# Machine-learning estimates for real and hypothetical materials (not calculations)

ML-r2SCAN with hybrid band edges predicts that the interface between a-Sc0.7Ta0.3O1.8 and 4H-SiC (remark: a learned potential made the glass; this method failed a lab check) has an electron injection barrier of 0.5 eV.
ML-r2SCAN+rVV10 gives amorphous silicon zinc lanthanum oxide (Zn/(Si+Zn+La) = 0.11, La/(Si+Zn+La) = 0.1) (remark: a learned potential made the glass) a density (d) of 2.9 g/cc.
ML-r2SCAN meta-GGA gives B2Co2Si (Cmmm, No. 65) a B0 of 244 GPa.
ML-r2SCAN with HSE06 band edges predicts that Si(111) covered by Rh2Sb, with Ge segregated at the interface (remark: this method failed a lab check) has an n-type SBH of 0.6 eV.
ML-r2SCAN+rVV10 predicts that CsSScSe (R3m, No. 160) has a me* of 0.6 m₀.
ML-r2SCAN meta-GGA gives the (131) surface of OIr5 (Cmmm) a work function φ of 5.4 eV.
ML-r2SCANh gives BaNiO6Po (P312, No. 149) an estimated band gap of 2.3 eV.
ML-r2SCAN meta-GGA predicts that the (010) surface plane of Cu3GdO3 (Pnna, No. 52) has a surface energy γ of 0.8 J m⁻².